| crystal | symmetry | functional | Poisson's coefficient ν |
|---|---|---|---|
| zinc titanium tin sulfide Zn$_2$TiSnS$_6$ | P1, #1 | ML-r2SCAN | 0.267 |